ML-r2SCAN+rVV10 and r2SCAN predicts that AgCaAsS3 (P213) has a total IR intensity of 1638 km/mol.
ML-r²SCAN predicts that a neutral missing Co atom in Ti5Si3Co (P63/mcm) (Co-rich) has a formation energy without structural relaxation of 1.20 eV.
ML-r²SCAN gives Sc3O2Se2 (C2/m) a mean interband ε″ (800–2500 nm) of 5.1.
ML-r²SCAN predicts that Rh8RuNiMn6 (Pmm2) has a maximum plasma energy ħω_p of 3.83 eV.
ML-r²SCAN gives Rh4Pt3Os6Nb5 (P-3m1) a spectral reflectance R(λ) at 650 nm of 60.6 %.
ML-r²SCAN gives AlGaSc4O (Cmcm) an interband ε_2 at 1.25 eV of 33.1.
ML-r2SCAN shifted to the HSE06 gap gives ZrK2Cl2H4 (P21/m) an optical anisotropy Δn in the long-wavelength limit of 0.142.
ML-r²SCAN gives Pt5Si4Au (P4/mmm) an E_coh (SOC) of 5.35 eV/atom.
ML-r2SCAN+rVV10 predicts that CuRbTe (P63/mmc) has a C33 of 42 GPa.
ML-r2SCAN+rVV10 gives YPd3(100) on NbRuSb(110) a shortest interfacial contact distance of 2.57 Å.
ML-r2SCAN+rVV10 predicts that Ba3SeTe2 (Immm) has a C66 of 13.9 GPa.
ML-r²SCAN predicts that NdCuO3 (Ama2) has a hole Fröhlich coupling constant of 3.07.
ML-r2SCAN+U predicts that the (001) surface plane of V2NF3 (P4/mmm) (from the bulk band edges) has an E_vac − E_CBM of 4.36 eV.
ML-r²SCAN predicts that MgLi4P3 (P4/mmm) has a C33 of 102 GPa.
ML-GGA-PBEsol gives BiPdAs (P63/mmc) a net spin moment of 0.000 μ_B/atom.
ML-r²SCAN predicts that Cd2MnNi3As4 (P-4m2) has a C33 of 148 GPa.